Formula & Space group & System & Theory & Remark & Result \\
\hline
Cr1 Na3 O4 & Pnma, orthorhombic & - & ML-r2SCAN+U+rVV10 & - & estimated band gap 0.59 eV \\
Ag3 Cu4 F14 Na3 & Cm, monoclinic & - & ML-r2SCAN+U & - & hole mass 11.1 m_e \\
In0.5Al0.5As/In0.3125Ga0.6875As0.875P0.125 on InP(001) & - & - & ML-HSE06+SOC & this method failed a lab check & hole barrier from the first layer into the second -0.33 eV \\
NaLuTe2 & R-3m & (0001) surface & ML-r²SCAN & - & ionization potential 2.99 eV \\
Cd1 K6 Pb2 S3 Se4 Si1 & C2/c, monoclinic & neutral vacancy on the Pb sublattice (VPb), Pb-rich limit & ML-r²SCAN & - & formation energy 2.21 eV \\
amorphous S58Sb16Se17Si9 & - & - & an ML model of a learned potential & - & density 3.14 g/cm³ \\
Pd (001) on an YVO4 (100) substrate & - & - & ML-r2SCAN+rVV10 with HSE06 band edges & - & electron barrier 0.75 eV \\
SrSc2O4 & Pnma & Sc on Sr's site & ML-DD-RSH-CAM & further charges may be stable & transition level above valence band (+1/0) 5.38 eV \\